Task: estimate the ML-r2SCAN with HSE06 band edges result for the HfH2–InGaAs2 (001) interface (remark: this method failed a lab check).
Answer: Schottky barrier to the conduction band -0.19 eV

Task: estimate the ML-r2SCAN+rVV10 result for melt-quenched amorphous Te0.68Si0.16As0.16 (remark: a learned potential made the glass).
Answer: formation energy per atom 0.06 eV atom⁻¹